Estimates for ideal, clean interfaces

formula; theory; remark; interfacial work of separation [J/m^2]
Fm-3m LiBr (100) with a Pm-3m TmTl (111) overlayer; estimated r²SCAN+rVV10; this method failed a lab check: work of separation; 0.57
I-42d CuBS2 (110) with a Fm-3m Ag (100) overlayer; estimated r²SCAN+rVV10; this method failed a lab check: work of separation; 0.76
Pm-3m CsPbBr3 (110) with an I4mm Pb2ZrTiO6 (100) [perovskite (110)] overlayer; estimated r²SCAN+rVV10; -; 0.93
Pca21 ZrO2(100) on P21/m TiS3(001); estimated r²SCAN+rVV10; -; 0.33
I4/m Hf5Te4 (110) with a Fm-3m LaS (100) overlayer; estimated r²SCAN+rVV10; -; 0.89
CuZn (110)/BaO-ended BaSnO3 (001) (cubic perovskite structure); estimated r²SCAN+rVV10; this method failed a lab check: a work of adhesion's change between two substrates; 0.83
C2/m Nb2Se (100) with a Pm-3m AuZn (110) overlayer; estimated r²SCAN+rVV10; -; 1.9
Pnma TiSi (110) with a Fm-3m InTe (110) overlayer; estimated r²SCAN+rVV10; -; 1.25
R-3 CaSnO3(0001) on I41/amd SrCu2O2(100); estimated r²SCAN+rVV10; -; 1.27
I-42d CuGaSe2 (110) with a Cmcm TlI (001) overlayer; estimated r²SCAN+rVV10; -; 0.42
Ca(001) on Zr-ended CaZrO3(010) (orthorhombic perovskite structure); estimated r²SCAN+rVV10; this method failed a lab check: a work of adhesion's change between two substrates; 1.22
Pm-3m YB6(111) on Fd-3m ZnGa2O4(111); estimated r²SCAN+rVV10; this method failed a lab check: work of separation; 2.24